Machine-learning estimates, not calculations

compound; method; remark; result
MoC (10−11) (tungsten carbide type)–Cu (111) interface; estimated r²SCAN+rVV10; this method has passed no lab check, and failed one on pairs that react; reversible work per unit area to separate the interface into two free surfaces 3.14 J/m2
Pm-3m Sr3SnO (110)/I4/mmm NbGa3 (101); estimated r²SCAN+rVV10; -; work per unit area to separate the interface into two free surfaces 1.52 J/m2
TaN-terminated TaN (11−21) (ε-TaN structure)–Pb (111) interface; estimated r²SCAN+rVV10; this method has passed no lab check, and failed one on pairs that react; reversible work per unit area to separate the interface into two free surfaces 1.62 J/m2
TiAl(101) on LaB6(111) (calcium hexaboride structure); estimated r²SCAN+rVV10; this method has passed no lab check, and failed one on pairs that react; reversible work per unit area to separate the interface into two free surfaces 2.81 J/m2
Li2O (111) (antifluorite type)–Cr (110) interface; estimated r²SCAN+rVV10; this method failed a lab check: a work of adhesion's change between two substrates; reversible work per unit area to separate the interface into two free surfaces 0.61 J/m2
R-3c Zr3O (10-11)/Pm-3m NdCd (110); estimated r²SCAN+rVV10; -; work per unit area to separate the interface into two free surfaces 2.45 J/m2
Cmcm CaTi2O4(001) on Fm-3m YSe(100); estimated r²SCAN+rVV10; -; work per unit area to separate the interface into two free surfaces 1 J/m2
P21/m TaSe3 (10-2)/Im-3m Nb (110); estimated r²SCAN+rVV10; -; work per unit area to separate the interface into two free surfaces 2.73 J/m2
R-3c Zr3O(0001) on P63/mmc CuAlO2(11-20); estimated r²SCAN+rVV10; this method failed a lab check: work of separation; work per unit area to separate the interface into two free surfaces 2.27 J/m2
Immm CsS(011) on R-3c Al6Ge5(10-11); estimated r²SCAN+rVV10; -; work per unit area to separate the interface into two free surfaces 0.52 J/m2
P21/c Ca3WO6(001) on P21/m TiS3(001); estimated r²SCAN+rVV10; -; work per unit area to separate the interface into two free surfaces 0.42 J/m2
Pm-3n Nb3Pt (110)/P6/mmm AlB2 (10-11); estimated r²SCAN+rVV10; -; work per unit area to separate the interface into two free surfaces 4.29 J/m2
Fm-3m Al (100)/Pna21 CdP2 (100); estimated r²SCAN+rVV10; this method failed a lab check: work of separation; work per unit area to separate the interface into two free surfaces 0.86 J/m2
P4/mbm Mo3B2 (100)/I41md NbP (001); estimated r²SCAN+rVV10; -; work per unit area to separate the interface into two free surfaces 4.38 J/m2
Pm-3m PrMg (110)/I4/m Zr5Te4 (100); estimated r²SCAN+rVV10; -; work per unit area to separate the interface into two free surfaces 1.17 J/m2
Fm-3m Cu (111)/F-43m ZnS (100); estimated r²SCAN+rVV10; this method failed a lab check: work of separation; work per unit area to separate the interface into two free surfaces 1.39 J/m2